Estimated by a model fitted to DFT

| Compound | System | Method | Pair binding energy for neutral defects (energy cost of separating the pair) [eV] |
|---|---|---|---|
| wurtzite AlN | (Mn_Al–Cl_i) defect complex | estimated HSE | 2.28 |